Estimated by a model fitted to DFT

compound, method, remark, work of separation per unit area [J/m²]
B2 TbMg(100)/monoclinic Gd3BiO3(100), ML-estimated r2SCAN+rVV10, this method failed a lab check: work of separation, 1.96
cubic ZrC(100)/tetragonal MgF2(101), ML-estimated r2SCAN+rVV10, this method failed a lab check: work of separation, 0.64
cubic Nb3Ge(100)/tetragonal WSi2(001), ML-estimated r2SCAN+rVV10, -, 4.07
C15 MgCu2(100)/cubic Rb2PtCl6(111), ML-estimated r2SCAN+rVV10, this method failed a lab check: work of separation, 1.04
fcc Ag(100)/grossite CaAl4O7(110), ML-estimated r2SCAN+rVV10, this method failed a lab check: work of separation, 1.09
orthorhombic IrSi(011)/MAX-phase Ti2GaN(10-11), ML-estimated r2SCAN+rVV10, -, 3.1
I-42d CuGaS2(110) on R3m KNO3(11-20), ML-estimated r2SCAN+rVV10, -, 0.35
cubic Sr3SnO(100)/cubic MgTe2(100), ML-estimated r2SCAN+rVV10, this method failed a lab check: work of separation, 2.04
L12 VRh3(111)/C15 NdMg2(111), ML-estimated r2SCAN+rVV10, -, 3.28
P42/mnm NiF2(101) on I-4 InPS4(100), ML-estimated r2SCAN+rVV10, -, 0.31
orthorhombic BaBr2(001)/tetragonal La2O2Te(102), ML-estimated r2SCAN+rVV10, -, 0.49
bcc Na(100)/cubic RuAl(100), ML-estimated r2SCAN+rVV10, -, 1.8
rhombohedral CaPdF6(01-12)/monoclinic NiPS3(001), ML-estimated r2SCAN+rVV10, -, 0.32
fcc Au(110)/cubic Co2MnGa(110), ML-estimated r2SCAN+rVV10, -, 3.08
tetragonal WO3(001)/trigonal CaSb2O6(10-12), ML-estimated r2SCAN+rVV10, -, 0.7
cubic TiIr3(100)/cubic CdTe(110), ML-estimated r2SCAN+rVV10, this method failed a lab check: work of separation, 2.32